Approximate values from a learned model for real and hypothetical materials (not calculations).

LaNpTl2CdSe4S (P-1)
functional: ML-r²SCAN+rVV10
electron effective mass m*: 0.85 m0

tetragonal Mg2Cs3Cl7 (I4/mmm, #139)
functional: ML-r²SCAN+rVV10
electron effective mass m*: 0.45 m0

orthorhombic PtK2Se2 (Immm, #71)
functional: ML-r²SCAN+rVV10
electron effective mass m*: 0.61 m0

triclinic C32H28Ag2F2Zr2O4 (P-1, #2)
functional: ML-r²SCAN+rVV10
electron effective mass m*: 6.9 m0

monoclinic C9H7BrI3N3 (P2_1, #4)
functional: ML-r²SCAN+rVV10
electron effective mass m*: 5.0 m0

monoclinic AgLa2KTe4 (C2/m, #12)
functional: ML-r2SCAN
electron effective mass m*: 0.64 m0

monoclinic BaTeO6S (P2_1/c, #14)
functional: ML-r²SCAN+rVV10
electron effective mass m*: 2.18 m0

trigonal Mg2CaP2 (P-3m1, #164)
functional: ML-r²SCAN+rVV10
electron effective mass m*: 0.41 m0

C7H5CuN4O (P21/c)
functional: ML-r²SCAN+rVV10
electron effective mass m*: 4.7 m0

monoclinic PbLi6NaO6 (C2/m, #12)
functional: ML-r2SCAN
electron effective mass m*: 2.8 m0

tetragonal Th2LiKO5 (I4/mcm, #140)
functional: ML-r2SCAN
electron effective mass m*: 1.53 m0

monoclinic H17C34N3O10F12 (P2_1/c, #14)
functional: ML-r²SCAN+rVV10
electron effective mass m*: 11.8 m0

Ti(SeO4)2 (P-3m1)
functional: ML-r²SCAN+rVV10
electron effective mass m*: 1.03 m0

trigonal V2ZnAg2BaO8 (P-3, #147)
functional: ML-r²SCAN+U
electron effective mass m*: 4.0 m0

MgAl3Zn2AgTe4Se4 (P-1)
functional: ML-r²SCAN+rVV10
electron effective mass m*: 0.210 m0

monoclinic AlGaCs2Se4 (C2, #5)
functional: ML-r²SCAN+rVV10
electron effective mass m*: 0.52 m0

triclinic W4Ga3InY4O24 (P-1, #2)
functional: ML-r²SCAN+U
electron effective mass m*: 3.3 m0

Ba4YMn2AlN6 (Cmcm)
functional: ML-HSE06 with spin-orbit coupling where it matters, over all directions
electron effective mass m*: 0.78 m0

monoclinic Ag3Sc2Li3As4O16 (C2, #5)
functional: ML-r2SCAN
electron effective mass m*: 0.50 m0

LiCo4InSe8 (F-43m)
functional: ML-r2SCAN
electron effective mass m*: 0.60 m0

monoclinic C11H17N5O5 (C2, #5)
functional: ML-r²SCAN+rVV10
electron effective mass m*: 7.7 m0

orthorhombic PdCs2Te2 (Pmmn, #59)
functional: ML-r2SCAN
electron effective mass m*: 0.76 m0

monoclinic SnNpBr6 (C2/m, #12)
functional: ML-r²SCAN+rVV10
electron effective mass m*: 8.2 m0

tetragonal Tl4Al3Mg2Cs2F21 (I-4m2, #119)
functional: ML-r2SCAN
electron effective mass m*: 1.73 m0

rhombohedral AgNaBr2 (R-3m, #166)
functional: ML-r2SCAN
electron effective mass m*: 0.30 m0

monoclinic SrK7Sb8 (C2/m, #12)
functional: ML-r²SCAN+rVV10
electron effective mass m*: 0.95 m0

hexagonal LuCsSe2 (P6_3/mmc, #194)
functional: ML-r²SCAN+rVV10
electron effective mass m*: 0.46 m0

trigonal UZr3Li2I3Br12 (P3, #143)
functional: ML-r²SCAN+rVV10
electron effective mass m*: 8.2 m0

tetragonal BiLiGeS4 (P4/nnc, #126)
functional: ML-r²SCAN+rVV10
electron effective mass m*: 0.44 m0

Li6Cd5Si5Ag4O20 (P1)
functional: ML-r2SCAN
electron effective mass m*: 0.50 m0

orthorhombic SrCu2Te2O6I2 (Pnma, #62)
functional: ML-r2SCAN
electron effective mass m*: 4.1 m0

monoclinic NbIBrClO (P2_1, #4)
functional: ML-r²SCAN+rVV10
electron effective mass m*: 7.1 m0